Estimates from a network trained on simulations for possibly hypothetical materials.

Formula & Symmetry & Case & Functional & Remark & Result \\
\hline
MoW2Se6 & P-6m2, #187 & hydrogen interstitial & ML-DD-RSH-CAM & further charges may be stable & charge-state transition level (+1/0) referenced to the VBM 1.1 eV \\
HgMgAgTlSe4 & I-4, #82 & indium at the mercury position & ML-HSE & further charges may be stable & charge-state transition level (+1/0) referenced to the VBM 0.7 eV \\
Sr3Si2P4 & P63mc & - & ML-r2SCAN+rVV10 & - & electron effective mass m* 0.5 m_e \\
KNa3Si2Ag3F18 & C2221, #20 & - & ML-r²SCAN & - & ε_inf 2.5 \\
interface of Ge0.9375Si0.0625 with Ga0.8125In0.1875As on GaAs(001) & - & - & ML-HSE06 + spin-orbit coupling & this method failed a lab check & CBO (In0.1875Ga0.8125As − Si0.0625Ge0.9375) -0.2 eV \\
CuGeO3 (112) & Pmmn, #59 & from the bulk band edges & ML-HSE & - & VBM depth below vacuum 8.2 eV \\
Al2F3 (31-1) & C2/m, #12 & from the bulk band edges & ML-r²SCAN & - & VBM depth below vacuum 5.1 eV \\
Pd2RhCa2 & P4/mbm, #127 & - & ML-r²SCAN & - & intraband plasma frequency 3.1 eV \\